In place of calculations or measurements, all entries below give a machine-learned model's estimate of what the named method would yield. Some random noise has been added.

Note that the ML-estimated r2SCAN interface segregation energy for a substitutional Te atom at the interface that Si(110) forms with Sb (remark: an idealized interface) is about -1.33 eV.
The interfacial work of separation (both surfaces relaxed, impurity retained by the one that binds it more strongly) for the Co(0001)/Y2SiO5(-111) (X2 oxyorthosilicate structure) stack with O at an areal density of 2.6 nm^-2 between the layers (remark: this method failed a lab check: a work of adhesion's change between two substrates), according to ML-estimated r2SCAN+rVV10, is 1.29 J/m².
Turning to one Te atom in place of a host Ge atom located at the Ge(001)/Pd5In3 (relaxed from COD 1539292) boundary (remark: an idealized interface), the ML-estimated r2SCAN dopant segregation energy (best interface site relative to the semiconductor interior, negative if the interface is preferred) amounts to about -2.2 eV.
With exchange and correlation described by ML-estimated r2SCAN+rVV10, the separation energy per unit area (after relaxation, impurity kept on the side that minimizes the energy) for Ag(001) deposited over 11.9 atoms/nm² of B on Ti-ended Ti2SC(0001) (211 MAX structure) (remark: this method has passed no lab check, and failed one on pairs that react) is 2.6 J/m2.
In ML-estimated r2SCAN, the interface segregation energy (referenced to the dopant inside the semiconductor, negative if the best interface site attracts it) associated with Se occupying one Ge site at the Mo3Ge (A15)/Ge(111) interface (remark: an idealized interface) is about -3.3 eV.
Next is an interstitial vanadium atom at an interface site in the YGa2 (relaxed from COD 1523117)/Si(001) stack (remark: an idealized interface), where ML-estimated r2SCAN puts the dopant segregation energy at about -1.7 eV.
Q: What is the ML-estimated r2SCAN interface segregation energy for a single Hf interstitial at the junction of TiAl2 and Si(001) (remark: an idealized interface)? A: -2.6 eV.
The ML-estimated HSE06 functional places the defect-pair binding energy for a single Bi atom replacing Si and Sb at a site normally held by Si side by side in SiGe, ordered as zinc blende (the real alloy is random) (remark: all defects neutral) at about 0.63 eV.
The predicted complex binding energy (sum of the two neutral formation energies minus that of the neutral pair) for the nearest-neighbour pair of one vanadium atom in an interstitial position and interstitial O in cubic BN, using ML-estimated HSE06, is 4.4 eV.
In this work, the binding energy (drop in energy from two distant neutral defects to one neutral pair) for the 1NN complex of the V_Zn defect with one Al atom in place of a host Zn atom in zinc-blende ZnSe at the ML-estimated HSE06 level is 2.44 eV.
Turning to CaF2 containing substitutional Te on the F site and the Li interstitial as nearest neighbours, the ML-estimated HSE06 neutral binding energy (referenced to the two isolated neutral defects, positive if pairing is favoured) amounts to 4.4 eV.
For the W interstitial added to the Al2V cluster in Si, we find the ML-estimated HSE06 interstitial binding energy (relative to the existing neutral cluster and a distant neutral interstitial, positive if bound) to be 3.1 eV.
ML-estimated r2SCAN+rVV10 predicts the work of separation after relaxation for Sn(100) bonded to PdCoO2(01-12) (delafossite structure) with B at a coverage of 0.58 ML in between (remark: this method has passed no lab check, and failed one on pairs that react) to be 1.0 J/m2.
Our ML-estimated HSE06 estimate of the neutral complex binding energy for Mn occupying one Si site directly beside the Sb_Ge substitutional defect in SiGe, ordered as zinc blende (the real alloy is random) is 2.0 eV.
The binding energy (energy released when two neutral defects form a neutral pair) that ML-estimated HSE06 assigns to an interstitial O atom and a single Mo interstitial on neighbouring sites in germanium is 0.6 eV.
